These calculated values have been blurred a little, so none is exact.

With exchange and correlation described by approximate hybrid DFT (HSE06), the pairing energy (isolated defects minus complex) for (F_{O}–Va_{O})′′ formed from F_{O}′ + Va_{O}′ for a F dopant on an O site paired with a vacant O site (F_{O}–Va_{O}) in wurtzite BeO (remark: F_O–v_O(-2) has rearranged away from the named sites) is 1.47 eV.
Applied to a Li dopant on a Ga site paired with a Li dopant on a Ga site (Li_{Ga}–Li_{Ga}) in beta-Ga₂O₃ (remark: Li_Ga–Li_Ga(-4) may not be converged), approximate hybrid DFT (HSE06) gives the pairing energy (isolated defects minus complex) for EF at the CBM as -1.59 eV.
Approximate hybrid DFT (HSE06) | a Mg dopant on an In site paired with a Zr dopant on an In site (Mg_{In}–Zr_{In}) in c-In₂O₃ | pairing energy (isolated defects minus complex) for EF at the CBM | 0.62 eV
The predicted pairing energy (isolated defects minus complex) for (Sn_{Hf}–Cuᵢ)••• formed from Sn_{Hf}× + Cuᵢ••• for Sn on Hf's site next to interstitial Cu in monoclinic HfO2 (P21/c), using approximate DFT (r2SCAN), is about -0.04 eV.
Evaluating the pairing energy (isolated defects minus complex) for (Al_{Si}–vanadium_{Si})′′ formed from Al_{Si}′ + vanadium_{Si}′ for an Al dopant on a Si site paired with a vanadium dopant on a Si site in 4H-SiC with approximate hybrid DFT (HSE06) gives about -0.43 eV.
